Surrogate-model predictions

When the Pb(001)/TiSi(001) interface is calculated with surrogate r²SCAN+rVV10 (remark: this method has passed no lab check, and failed one on pairs that react), the work of separation W_sep is 1.4 J/m².
We ran surrogate r²SCAN+rVV10 on Im-3m Mo(110) on Pm-3m Sc3InN(100) and found that its work of separation W_sep is 3.5 J/m².
We ran surrogate r²SCAN+rVV10 on cubic YSe(100) grown on half-Heusler YNiSb(100) (remark: this method failed a lab check: work of separation) and found that its work of separation W_sep is 1.1 J/m².
When tetragonal YSi2(001) grown on tetragonal CsN3(100) is calculated with surrogate r²SCAN+rVV10 (remark: this method failed a lab check: work of separation), the work of separation W_sep is 0.4 J/m².
We ran surrogate r²SCAN+rVV10 on rhombohedral NaInS2(10-14) grown on cubic Ge(110) and found that its work of separation W_sep is 0.6 J/m².
We ran surrogate r²SCAN+rVV10 on Pm-3n V3Sn(100) on P43212 ZnP2(001) (remark: this method failed a lab check: work of separation) and found that its work of separation W_sep is 2.6 J/m².
We ran surrogate r²SCAN+rVV10 on P2/c ScTaO4(010) on Pna21 MgSiN2(010) and found that its work of separation W_sep is 2.4 J/m².
We ran surrogate r²SCAN+rVV10 on cubic Ir3Ge7(110) grown on cubic SnF3(110) (remark: this method failed a lab check: work of separation) and found that its work of separation W_sep is 1.1 J/m².
We ran surrogate r²SCAN+rVV10 on cubic YH2(111) grown on α2-Ti3Al(0001) and found that its work of separation W_sep is 2.3 J/m².
When cubic AlP(110) grown on hexagonal PbI2(0001) is calculated with surrogate r²SCAN+rVV10, the work of separation W_sep is 0.2 J/m².
We ran surrogate r²SCAN+rVV10 on chalcopyrite MgGeAs2(001) grown on rhombohedral CuInO2(11-20) and found that its work of separation W_sep is 1.7 J/m².
We ran surrogate r²SCAN+rVV10 on hexagonal LaCu2(10-10) grown on orthorhombic Cu3Sn(021) and found that its work of separation W_sep is 2.6 J/m².
We ran surrogate r²SCAN+rVV10 on I4/mcm Ta2Si(101) on Pm-3n Mo3Si(100) and found that its work of separation W_sep is 5 J/m².
When the Ni(001)/LiYF4(112) interface is calculated with surrogate r²SCAN+rVV10 (remark: this method failed a lab check: a work of adhesion's change between two substrates), the work of separation W_sep is 0.7 J/m².
We ran surrogate r²SCAN+rVV10 on fcc Ni(111) grown on cubic ScPt3(100) and found that its work of separation W_sep is 4 J/m².
When cubic HfRu(110) grown on WC-type MoP(10-10) is calculated with surrogate r²SCAN+rVV10, the work of separation W_sep is 4.2 J/m².
When rhombohedral Bi2Te2S(0001) grown on rhombohedral BiI3(0001) is calculated with surrogate r²SCAN+rVV10, the work of separation W_sep is 0.2 J/m².
We ran surrogate r²SCAN+rVV10 on P4/mbm V3B2(100) on P4/nmm PrOBr(001) (remark: this method failed a lab check: work of separation) and found that its work of separation W_sep is 0.9 J/m².
We ran surrogate r²SCAN+rVV10 on Fm-3m SrCl2(111) on F-43m ZnTe(111)A and found that its work of separation W_sep is 0.5 J/m².
When P63/mmc ZrNi3(10-10) on P63/mmc Ti2AlN(0001) is calculated with surrogate r²SCAN+rVV10, the work of separation W_sep is 5.2 J/m².
We ran surrogate r²SCAN+rVV10 on hexagonal Mg(10-11) grown on tetragonal Ta2Se(001) and found that its work of separation W_sep is 0.6 J/m².
We ran surrogate r²SCAN+rVV10 on rock-salt InTe(100) grown on tetragonal BaHfN2(001) (remark: this method failed a lab check: work of separation) and found that its work of separation W_sep is 0.7 J/m².
We ran surrogate r²SCAN+rVV10 on L10 NbIr(100) grown on fluorite-type NiSi2(111) and found that its work of separation W_sep is 4 J/m².
We ran surrogate r²SCAN+rVV10 on hexagonal SrPd5(0001) grown on L12 VRh3(100) and found that its work of separation W_sep is 5 J/m².
When trigonal Co2AlSi2(0001) grown on cubic Rb2Se(111) is calculated with surrogate r²SCAN+rVV10 (remark: this method failed a lab check: work of separation), the work of separation W_sep is 0.4 J/m².
When cubic Nb3Pt(110) grown on cubic Pd16S7(110) is calculated with surrogate r²SCAN+rVV10, the work of separation W_sep is 4.4 J/m².
When tetragonal TmOI(001) grown on cubic Cu3TaSe4(100) is calculated with surrogate r²SCAN+rVV10, the work of separation W_sep is 0.5 J/m².
When Pnnm PtGe2(010) on P4/mmm PdHg(101) is calculated with surrogate r²SCAN+rVV10, the work of separation W_sep is 1.9 J/m².
When trigonal Sc2C(01-11) grown on MoSi2-type TaNi2(112) is calculated with surrogate r²SCAN+rVV10, the work of separation W_sep is 3.6 J/m².
When rhombohedral AgInO2(01-12) grown on tetragonal Ca4Sb2O(001) is calculated with surrogate r²SCAN+rVV10, the work of separation W_sep is 1.1 J/m².
We ran surrogate r²SCAN+rVV10 on the Sb(0001)/LaScO3(100) interface (remark: this method failed a lab check: a work of adhesion's change between two substrates) and found that its work of separation W_sep is 0.4 J/m².
When rhombohedral SrSn2As2(0001) grown on fcc Co(111) is calculated with surrogate r²SCAN+rVV10, the work of separation W_sep is 1.5 J/m².